Estimated by a model fitted to DFT

ZrO2 (space group P21/c), N migration by the interstitial mechanism, monoclinic, charge +1 by ML-estimated DFT (r2SCAN) -> migration barrier 2.29 eV
4H-SiC (space group P63mc), Sc on Si's site next to interstitial Fe by ML-estimated hybrid DFT (HSE06) -> binding energy (positive if they attract) (Sc_Si(0) + Fe_i(+1) → Sc_Si–Fe_i(+1)) 1.43 eV